Learned estimates of DFT results for real and hypothetical materials (not first-principles results).

ML-HSE06+SOC gives Ge0.96875Sn0.03125/GaAs0.8125P0.1875 on Si(001) (remark: this method failed a lab check) a band offset VBM(Ge₀.₉₆₈₇₅Sn₀.₀₃₁₂₅) − VBM(GaAs₀.₈₁₂₅P₀.₁₈₇₅) of 0.8 eV.
ML-HSE06+SOC predicts that the junction between InₓGa₁₋ₓAs (x = 0.875) and In₀.₅₆₂₅Al₀.₄₃₇₅As₀.₇₅Sb₀.₂₅, (001) orientation, at the in-plane lattice constant of Al₀.₅Ga₀.₅As₀.₂₅Sb₀.₇₅ (remark: this method failed a lab check) has a band offset VBM(In₀.₈₇₅Ga₀.₁₂₅As) − VBM(In₀.₅₆₂₅Al₀.₄₃₇₅As₀.₇₅Sb₀.₂₅) of 0.0 eV.
ML-HSE06+SOC gives the junction between In₀.₂₅Ga₀.₇₅P₀.₁₈₇₅Sb₀.₈₁₂₅ and AlAs, (110) orientation, at the in-plane lattice constant of GaAs (remark: this method failed a lab check) a band offset VBM(In₀.₂₅Ga₀.₇₅P₀.₁₈₇₅Sb₀.₈₁₂₅) − VBM(AlAs) of 1.7 eV.
ML-HSE06+SOC gives In0.1875Al0.4375Ga0.375N/In0.0625Al0.9375N on GaN(10−10) (remark: this method failed a lab check) a band offset VBM(In₀.₁₈₇₅Al₀.₄₃₇₅Ga₀.₃₇₅N) − VBM(In₀.₀₆₂₅Al₀.₉₃₇₅N) of 0.4 eV.
ML-HSE06+SOC gives the junction between In₀.₀₆₂₅Ga₀.₉₃₇₅As₀.₆₈₇₅P₀.₃₁₂₅ and Ge₁₋ₓSnₓ (x = 0.0625), (001) orientation, at the in-plane lattice constant of InP (remark: this method failed a lab check) a band offset VBM(In₀.₀₆₂₅Ga₀.₉₃₇₅As₀.₆₈₇₅P₀.₃₁₂₅) − VBM(Ge₀.₉₃₇₅Sn₀.₀₆₂₅) of -0.6 eV.
ML-HSE06+SOC predicts that the junction between InₓAl₁₋ₓAs (x = 0.25) and In₀.₁₈₇₅Al₀.₂₅Ga₀.₅₆₂₅P, (001) orientation, at the in-plane lattice constant of GaAs (remark: this method failed a lab check) has a band offset VBM(In₀.₂₅Al₀.₇₅As) − VBM(In₀.₁₈₇₅Al₀.₂₅Ga₀.₅₆₂₅P) of 0.2 eV.
ML-HSE06+SOC predicts that the junction between In₀.₀₆₂₅Al₀.₄₃₇₅Ga₀.₅N and AlₓGa₁₋ₓN (x = 0.75), (101̄0) orientation, at the in-plane lattice constant of GaN (remark: this method failed a lab check) has a band offset VBM(In₀.₀₆₂₅Al₀.₄₃₇₅Ga₀.₅N) − VBM(Al₀.₇₅Ga₀.₂₅N) of 0.2 eV.
ML-HSE06+SOC gives the junction between In₀.₂₅Al₀.₄₃₇₅Ga₀.₃₁₂₅N and AlₓGa₁₋ₓN (x = 0.3125), (0001) orientation, at the in-plane lattice constant of GaN (remark: this method failed a lab check) a band offset VBM(In₀.₂₅Al₀.₄₃₇₅Ga₀.₃₁₂₅N) − VBM(Al₀.₃₁₂₅Ga₀.₆₈₇₅N) of 0.2 eV.
ML-HSE06+SOC gives the junction between In₀.₂₅Al₀.₄₃₇₅Ga₀.₃₁₂₅As and AlSb, (001) orientation, at the in-plane lattice constant of InP (remark: this method failed a lab check) a band offset VBM(In₀.₂₅Al₀.₄₃₇₅Ga₀.₃₁₂₅As) − VBM(AlSb) of -0.6 eV.
ML-HSE06+SOC predicts that the junction between AlAs₁₋ₓPₓ (x = 0.8125) and AlAs₁₋ₓPₓ (x = 0.375), (001) orientation, at the in-plane lattice constant of In₀.₂₅Al₀.₇₅As (remark: this method failed a lab check) has a band offset VBM(AlAs₀.₁₈₇₅P₀.₈₁₂₅) − VBM(AlAs₀.₆₂₅P₀.₃₇₅) of -0.1 eV.
ML-HSE06+SOC predicts that the junction between Si and Si₁₋ₓGeₓ (x = 0.625), (001) orientation, at the in-plane lattice constant of Si₀.₆₅₆₂₅Ge₀.₃₄₃₇₅ (remark: this method failed a lab check) has a band offset VBM(Si) − VBM(Si₀.₃₇₅Ge₀.₆₂₅) of -0.5 eV.
ML-HSE06+SOC predicts that the junction between InₓGa₁₋ₓP (x = 0.5) and CdₓMg₁₋ₓS (x = 0.1875), (001) orientation, at the in-plane lattice constant of Si₀.₄₃₇₅Ge₀.₅₆₂₅ (remark: this method failed a lab check) has a band offset VBM(In₀.₅Ga₀.₅P) − VBM(Cd₀.₁₈₇₅Mg₀.₈₁₂₅S) of 1.8 eV.
ML-HSE06+SOC predicts that the junction between AlₓGa₁₋ₓN (x = 0.1875) and In₀.₁₂₅Al₀.₆₈₇₅Ga₀.₁₈₇₅N, (0001) orientation, at the in-plane lattice constant of GaN (remark: this method failed a lab check) has a band offset VBM(Al₀.₁₈₇₅Ga₀.₈₁₂₅N) − VBM(In₀.₁₂₅Al₀.₆₈₇₅Ga₀.₁₈₇₅N) of 0.2 eV.
ML-HSE06+SOC predicts that the junction between GaSb and In₀.₂₅Al₀.₂₅Ga₀.₅Sb, (001) orientation, at the in-plane lattice constant of InP (remark: this method failed a lab check) has a band offset VBM(GaSb) − VBM(In₀.₂₅Al₀.₂₅Ga₀.₅Sb) of 0.0 eV.
ML-HSE06+SOC predicts that the junction between In₀.₄₃₇₅Ga₀.₅₆₂₅As₀.₈₁₂₅P₀.₁₈₇₅ and In₀.₆₂₅Al₀.₀₆₂₅Ga₀.₃₁₂₅As, (001) orientation, at the in-plane lattice constant of In₀.₁₈₇₅Al₀.₈₁₂₅As (remark: this method failed a lab check) has a band offset VBM(In₀.₄₃₇₅Ga₀.₅₆₂₅As₀.₈₁₂₅P₀.₁₈₇₅) − VBM(In₀.₆₂₅Al₀.₀₆₂₅Ga₀.₃₁₂₅As) of -0.1 eV.
ML-HSE06+SOC predicts that In0.3125Al0.6875N/Al0.75Ga0.25N on ZnO(10−10) (remark: this method failed a lab check) has a band offset VBM(In₀.₃₁₂₅Al₀.₆₈₇₅N) − VBM(Al₀.₇₅Ga₀.₂₅N) of 0.2 eV.
ML-HSE06+SOC predicts that In0.125Ga0.875As0.4375Sb0.5625/GaAs0.75Sb0.25 on In0.5625Al0.4375P(001) (remark: this method failed a lab check) has a band offset VBM(In₀.₁₂₅Ga₀.₈₇₅As₀.₄₃₇₅Sb₀.₅₆₂₅) − VBM(GaAs₀.₇₅Sb₀.₂₅) of 0.4 eV.
ML-HSE06+SOC gives the junction between InₓAl₁₋ₓAs (x = 0.125) and Al₀.₀₆₂₅Ga₀.₉₃₇₅As₀.₆₈₇₅P₀.₃₁₂₅, (001) orientation, at the in-plane lattice constant of In₀.₆₈₇₅Ga₀.₃₁₂₅As (remark: this method failed a lab check) a band offset VBM(In₀.₁₂₅Al₀.₈₇₅As) − VBM(Al₀.₀₆₂₅Ga₀.₉₃₇₅As₀.₆₈₇₅P₀.₃₁₂₅) of -0.4 eV.
ML-HSE06+SOC gives the junction between In₀.₃₇₅Al₀.₆₂₅As₀.₅₆₂₅P₀.₄₃₇₅ and InₓGa₁₋ₓP (x = 0.625), (001) orientation, at the in-plane lattice constant of GaAs (remark: this method failed a lab check) a band offset VBM(In₀.₃₇₅Al₀.₆₂₅As₀.₅₆₂₅P₀.₄₃₇₅) − VBM(In₀.₆₂₅Ga₀.₃₇₅P) of 0.0 eV.
ML-HSE06+SOC predicts that the junction between Hg₀.₆₈₇₅Zn₀.₃₁₂₅S₀.₀₆₂₅Te₀.₉₃₇₅ and Zn₀.₄₃₇₅Cd₀.₀₆₂₅Mg₀.₅Te, (001) orientation, at the in-plane lattice constant of CdTe (remark: this method failed a lab check) has a band offset VBM(Hg₀.₆₈₇₅Zn₀.₃₁₂₅S₀.₀₆₂₅Te₀.₉₃₇₅) − VBM(Zn₀.₄₃₇₅Cd₀.₀₆₂₅Mg₀.₅Te) of 0.6 eV.
ML-HSE06+SOC predicts that Al0.6875Ga0.3125Sb/In0.1875Ga0.8125As0.625Sb0.375 on GaSb(001) (remark: this method failed a lab check) has a band offset VBM(Al₀.₆₈₇₅Ga₀.₃₁₂₅Sb) − VBM(In₀.₁₈₇₅Ga₀.₈₁₂₅As₀.₆₂₅Sb₀.₃₇₅) of -0.1 eV.
ML-HSE06+SOC gives the junction between Si₁₋ₓGeₓ (x = 0.625) and Si₀.₄₀₆₂₅Ge₀.₅₃₁₂₅Sn₀.₀₆₂₅, (001) orientation, at the in-plane lattice constant of Si₀.₅Ge₀.₅ (remark: this method failed a lab check) a band offset VBM(Si₀.₃₇₅Ge₀.₆₂₅) − VBM(Si₀.₄₀₆₂₅Ge₀.₅₃₁₂₅Sn₀.₀₆₂₅) of -0.1 eV.
ML-HSE06+SOC predicts that the junction between Al₀.₇₅Ga₀.₂₅As₀.₅₆₂₅Sb₀.₄₃₇₅ and Ge, (110) orientation, at the in-plane lattice constant of In₀.₅₆₂₅Ga₀.₄₃₇₅P (remark: this method failed a lab check) has a band offset VBM(Al₀.₇₅Ga₀.₂₅As₀.₅₆₂₅Sb₀.₄₃₇₅) − VBM(Ge) of -0.4 eV.
ML-HSE06+SOC predicts that GaN/Al0.8125Ga0.1875As on GaN(0001) (remark: this method failed a lab check) has a band offset VBM(GaN) − VBM(Al₀.₈₁₂₅Ga₀.₁₈₇₅As) of -0.5 eV.